Q: What does ML-r2SCAN meta-GGA give for Ge₃Sb₂O₉ [P6₃/m]?
A: The electronic permittivity is 3.5.

Task: estimate the ML-HSE06 hybrid DFT result for BiSrF₇ [P2₁/m].
Answer: electronic permittivity 2.5